Neither calculated nor measured, every value below is a machine-learned model's estimate of what the named method would find. Some random noise has been added.

When Ge occupying one Si site at the buried interface of Ir2Si (Co2Si type)-covered Si (111) (remark: an idealized interface) is treated with ML-r²SCAN, the segregation energy (energy change on moving the dopant from inside the semiconductor to its most stable interface site) is -0.50 eV.
With the ML-HSE functional, the pairing energy (energy cost of separating the pair) for neutral pair from neutral constituents for In on Sr's site next to interstitial S in tetragonal SrTiO3 (I4/mcm) works out to about 4.09 eV.
Next is the Re_La–Br_O pair in A-La₂O₃, where ML-HSE puts the binding energy Eb (neutral pair from neutral constituents, isolated defects minus complex) at about 0.9 eV.
In the case of the scandium-vacancy pair (Sc_i–v_Si) in zincblende Si0.5Ge0.5 (F-43m, alloy in an ordered configuration), the complex binding energy (neutral defects, isolated defects minus complex) from ML-HSE is 3.17 eV.
The film-substrate work of separation (including relaxation, with the impurity remaining on the surface where it is more stable) for Nb (110)/CaF2 (111) with B at 11.0 atoms per nm² between film and substrate (remark: this method failed a lab check: a work of adhesion's change between two substrates), according to ML-r2SCAN+rVV10, is about 0.5 J m⁻².
At the ML-HSE level, the total binding energy (neutral cluster relative to all its separate neutral parts, positive if bound) for the SiGa3V complex in diamond-cubic Ge (Fd-3m) is about 1.59 eV.
The ML-HSE functional places the binding energy of the complex (isolated defects minus complex) for neutral defects for N_i–Ni_i in diamond-cubic Ge (Fd-3m) at 1.8 eV.
Note that the ML-HSE binding energy (energy released on pairing) for neutral defects for Sb at the O position complexed with interstitial Ta in θ-Al<sub>2</sub>O<sub>3</sub> (C2/m, no. 12) is 4.41 eV.
Note that the ML-HSE complex binding energy (neutral pair from neutral constituents, > 0 is attractive) for a Se-for-C substitution adjacent to a Mo-for-Si substitution in 4H-SiC (P63mc, No. 186) is 2.9 eV.
As for Ag (001) deposited over Si at 4.0 atoms per nm² on Nb2O5 (111) (remark: not checked against measurements), the relaxed work of adhesion with ML-r²SCAN comes out at 0.7 J m⁻².
This section concerns the Au (111)/SrO-terminated SrTiO3 (001) interface with 12.1 atoms/nm² of Al (remark: not checked against measurements), whose work of separation (relaxed separated slabs minus the joined interface, per unit area, with the impurity on its preferred side) in ML-r²SCAN is about 1.24 J m⁻².
Next is an interface holding 11.5 atoms of Cl per square nanometre between Cu (001) and baddeleyite-structured HfO2 (-111) (remark: not checked against measurements), where ML-r²SCAN puts the relaxed work of separation (impurity left on the energetically preferred surface) at 0.6 J m⁻².
In the ML-r²SCAN description of Ga (010) bonded to BeO (11-20) with N at an areal density of 2.0 nm^-2 in between (remark: not checked against measurements), the relaxed work of separation is 0.5 J m⁻².
For Cr (110) in contact with tungsten carbide-structured TaN (10-10) across an interface containing Cr at 0.17 monolayer coverage (remark: this method has passed no lab check, and failed one on pairs that react), the work of separation (relaxed separated slabs minus the joined interface, per unit area, with the impurity on its preferred side) expected from ML-r2SCAN+rVV10 is 2.9 J m⁻².
The predicted segregation energy (final minus initial energy as the dopant leaves the semiconductor interior for the best interface site) for the Te_Si substitutional defect at the V2C/Si (001) interface (remark: an idealized interface), using ML-r²SCAN, is about -2.25 eV.
